film of ZrZn on InGaP₂(001); ML-r2SCAN with HSE06 band edges (remark: this method failed a lab check); Schottky barrier to the conduction band 0.7 eV
β-In0.25Ga1.75O3/β-AlIn0.25Ga0.75O3 on β-Al1.5Ga0.5O3(−201); an ML model of a dielectric-dependent hybrid+SOC (remark: this method failed a lab check); conduction band discontinuity ΔE_c (positive if higher in β-AlIn₀.₂₅Ga₀.₇₅O₃) 0.7 eV
radium carbonate (Pnma), radium interstitial, at the chemical potential limit most favorable to the defect; ML-r2SCAN with HSE06 band edges (remark: further charges may be stable); formation energy with the Fermi level at midgap 3.1 eV
InAs0.9375Sb0.0625/ZnSe0.25Te0.75 on Ge(110); ML-HSE06+SOC (remark: this method failed a lab check); conduction band discontinuity ΔE_c (positive if higher in ZnSe₀.₂₅Te₀.₇₅) 1.0 eV
glassy Se₀.₃₅As₀.₂₂Ge₀.₁₇S₀.₁₅Sb₀.₁₁; ML-r2SCAN+D3 (remark: a learned potential made the glass); predicted band gap E_g excluding band-tail states 1.6 eV
FrRb2I3 (P-3m1), (0001) surface, from the bulk band edges; ML-HSE06; IP 5.8 eV
PbCuO₂Cl(010) slab (Cmcm), from the bulk band edges; ML-HSE06; IP 7.1 eV
KNa₃Pa₄O₁₂ (Im3̄); ML-HSE06; optical permittivity ε_opt 3.7
single-layer TiS₃/Al(100); ML-r2SCAN+rVV10; rigid work of separation 2.4 J/m²
single-layer MoTe₂/Al(110); ML-r2SCAN+rVV10; rigid work of separation 0.6 J/m²
glassy N₀.₄₅Ga₀.₄₁C₀.₁₄ (density 2.445 g/cm³); ML-r²SCAN (remark: a learned potential made the glass); DC dielectric constant 11
La₆Hf₂Ge (P4₂/mnm); ML-r²SCAN; ω_p 2.2 eV
Zr6MnTe2 (P-62m), (20-21) surface; ML-r²SCAN; ΔE_NH₂* (r2SCAN) -1.9 eV
glassy Zr₀.₄₂Nb₀.₂₆Al₀.₂₁Y₀.₁₁O₁.₉₇; ML-r²SCAN (remark: a learned potential made the glass); DC dielectric constant 20
β-AlInₓGa₁₋ₓO₃ (x = 0.25)–β-AlGaO₃ heterointerface, coherently strained to (001)-oriented β-Ga₂O₃; an ML model of a dielectric-dependent hybrid+SOC (remark: this method failed a lab check); valence band discontinuity ΔE_v (positive if higher in β-AlIn₀.₂₅Ga₀.₇₅O₃) 0.0 eV
La5GdY3InO14 (P-1); ML-HSE06; predicted band gap E_g 3.0 eV
Ba8AsP3Br4 (R-3m); ML-r2SCAN+rVV10; conduction-band effective mass 0.5 mₑ
amorphous Sc51P30Lu19 oxide; ML-r2SCAN+rVV10 (remark: a learned potential made the glass); elastic modulus (E) 97 GPa
bcc niobium, single zirconium impurity atom; ML-r²SCAN; enthalpy of dissolution of the solute from its elemental form 0.4 eV
Hf₄O₂(SO₄)(OH)₂ (P1̄); ML-r2SCAN+rVV10; conduction-band effective mass 2.0 mₑ
LaPt₅Ge₂(110) slab (Immm); ML-r²SCAN; surface energy σ 1.1 J/m²
BaBi₂SiS₆ (P1), T = 300 K; ML-r²SCAN; isotopically pure lattice thermal conductivity 0.6 W/mK
CsTlZnB₂O₅ (P1); ML-r2SCAN+U; hole effective mass m_p* 4 mₑ
Y₂Ni₅B₄ (Fmmm); ML-r²SCAN; predicted band gap E_g 0.0 eV